Estimates, from a fitted model

Columns: ML-estimated volume per atom [Å³/atom]; ML-estimated Debye temperature [K]; ML-estimated formation enthalpy [eV/at.]; ML-estimated Knoop hardness [GPa]; ML-estimated bulk modulus [GPa]
P10Ru14Sr5 (Fmmm, no. 69) 16.99 330 -0.73 8.0 110
CsTi3N3O 14.52 420 -1.8 11.8 100
Ba2F2O 20.5 260 -3.7 2.71 60
F6HfMn 16.82 320 -3.6 2.87 59
RuC5P2H14O2F3 10.00 280 -0.61 1.46 12
F2O4RhS4 16.36 250 -1.1 3.51 19
YbCr2ClO4 12.71 410 -2.7 8.7 110
H2NaO5RbS 13.20 310 -1.7 1.28 28
CF2HO4S2Tl 14.84 180 -1.2 1.36 16
Ag2K2S4Ti 24.6 220 -1.1 1.85 28
FH4Ir4NaO6 10.26 300 -0.9 5.5 120
lithium zinc silicate 10.25 600 -2.6 5.8 100
AsFeLuO 15.23 290 -1.9 5.6 110
NaH7P2C2O6 10.01 370 -1.3 1.53 23
Cu2IP 21.2 200 -0.18 2.34 43
Ba7In2La2NiO14 17.21 320 -2.8 5.4 100
LaNdO4Ta 14.75 360 -3.3 8.0 140
B3Cs2KO30Si12 13.61 540 -3.0 8.7 68
Cl7Co4Zr3 19.40 280 -1.3 3.18 45
GdCu4B3O10 10.69 450 -2.0 7.6 100
cesium tetrafluoroberyllate 19.83 190 -3.3 1.31 22
CdCo3P 12.59 360 -0.24 6.3 160
KGd2CuSe4 25.9 220 -1.7 2.11 48
Ag2CaO7V2 13.50 310 -2.1 3.65 77
NaCa4(BN2)3 13.51 530 -1.2 6.6 90
MnSiTi 13.73 560 -0.66 12.3 160
Pnma Ga3Se3I 27.7 190 -0.76 1.73 27
Ba2H8HfO8 10.78 320 -2.0 1.79 41
ordered K1.5Rb2.5O 53.9 110 -0.69 0.395 6.6
CoLuRhC8O8 17.12 300 -1.0 4.92 44
I2NdSbSe2 32.7 150 -1.1 1.00 26
MgIrMoO6 11.44 420 -1.8 9.3 140